Estimates for ideal, clean interfaces

formula  method  remark  work of separation [J/m²]
cubic V$_3$Si(100)/cubic LaZn(100)  ML-r²SCAN+rVV10  -  3.01
Imm2 Cu2GeTe3(101) on Fm-3m HfO2(111)  ML-r²SCAN+rVV10  this method failed a lab check: work of separation  0.64
orthorhombic Co$_2$Si(001)/cubic YMg(111)  ML-r²SCAN+rVV10  -  2.97
hexagonal Y$_5$Ge$_3$(10-10)/hexagonal SrTa$_4$O$_{11}$(10-12)  ML-r²SCAN+rVV10  this method failed a lab check: work of separation  2.56
trigonal Ag$_2$F(01-11)/cubic KHgF$_3$(110)  ML-r²SCAN+rVV10  this method failed a lab check: work of separation  0.87
cubic ThTe(111)/tetragonal Sn(110)  ML-r²SCAN+rVV10  -  2.14
orthorhombic BaPd(010)/rhombohedral LiNbO$_3$(11-20)  ML-r²SCAN+rVV10  this method failed a lab check: work of separation  1.18
Fm-3m Au(110) on Fm-3m Rb2TeCl6(110)  ML-r²SCAN+rVV10  this method failed a lab check: work of separation  0.34